Estimated by a model fitted to DFT

compound  system  functional  remark  charge-state transition level (2+/1+) referenced to the VBM [eV]
monoclinic hafnium dioxide  Be_Hf–Ti_Hf complex  estimated HSE06 hybrid DFT  shallow levels aren't counted  0.31